Estimated by a model fitted to DFT

Task: estimate the ML-predicted r2SCAN+rVV10 result for the interface between nickel(001) and Si-ended ruthenium monosilicide (111) (caesium chloride type) (remark: this method has passed no lab check, and failed one on pairs that react).
Answer: interfacial work of separation 4.21 J/m^2

Task: estimate the ML-predicted r2SCAN+rVV10 result for hexagonal carbon(0001) grown on orthorhombic BaAg<sub>2</sub>(011).
Answer: interfacial work of separation 0.62 J/m^2

Q: What does ML-predicted r2SCAN+rVV10 give for hexagonal carbon(0001) grown on MgCu2-type YNi<sub>2</sub>(110)?
A: The interfacial work of separation is 1.46 J/m^2.

Task: estimate the ML-predicted r2SCAN+rVV10 result for rock-salt niobium nitride (100) grown on trigonal Co<sub>2</sub>AlSi<sub>2</sub>(11-20).
Answer: interfacial work of separation 2.24 J/m^2

Q: What does ML-predicted r2SCAN+rVV10 give for Pnnm Zr2Se(100) on Fd-3m C(110) (remark: this method failed a lab check: work of separation)?
A: The interfacial work of separation is 3.03 J/m^2.

Q: What does ML-predicted r2SCAN+rVV10 give for 1T-PtTe<sub>2</sub>(0001) grown on CsCl-type YAg(100)?
A: The interfacial work of separation is 2.29 J/m^2.

Q: What does ML-predicted r2SCAN+rVV10 give for Pnma NiGe(001) on I4/mmm SrGa4(103)?
A: The interfacial work of separation is 1.76 J/m^2.

Q: What does ML-predicted r2SCAN+rVV10 give for Pnma PtSi(101) on P-3m1 SrZn2P2(0001) (remark: this method failed a lab check: work of separation)?
A: The interfacial work of separation is 1.44 J/m^2.

Task: estimate the ML-predicted r2SCAN+rVV10 result for cubic trimolybdenum silicide (110) grown on trigonal silica(10-11) (remark: this method failed a lab check: work of separation).
Answer: interfacial work of separation 3.21 J/m^2

Q: What does ML-predicted r2SCAN+rVV10 give for orthorhombic V<sub>6</sub>Si<sub>5</sub>(110) grown on tetragonal Hf<sub>5</sub>Te<sub>4</sub>(110)?
A: The interfacial work of separation is 1.67 J/m^2.

Task: estimate the ML-predicted r2SCAN+rVV10 result for hexagonal niobium gallium carbide (0001) grown on cubic ceria(110) (remark: this method failed a lab check: work of separation).
Answer: interfacial work of separation 2.94 J/m^2

Task: estimate the ML-predicted r2SCAN+rVV10 result for chalcopyrite CuBS<sub>2</sub>(110) grown on silica(101) (I-42d).
Answer: interfacial work of separation 1.2 J/m^2

Q: What does ML-predicted r2SCAN+rVV10 give for hexagonal BaAgP(0001) grown on rhombohedral thallium(I) oxide (0001)?
A: The interfacial work of separation is 0.49 J/m^2.

Q: What does ML-predicted r2SCAN+rVV10 give for rock-salt niobium nitride (100) grown on α-Ti<sub>2</sub>Se(100)?
A: The interfacial work of separation is 2.55 J/m^2.

Q: What does ML-predicted r2SCAN+rVV10 give for orthorhombic Y<sub>3</sub>Ge<sub>4</sub>(001) grown on chalcopyrite magnesium germanium phosphide (110) (remark: this method failed a lab check: work of separation)?
A: The interfacial work of separation is 1.61 J/m^2.

Task: estimate the ML-predicted r2SCAN+rVV10 result for orthorhombic Bi<sub>2</sub>TeO<sub>6</sub>(110) grown on yellow thallium iodide (010).
Answer: interfacial work of separation 0.48 J/m^2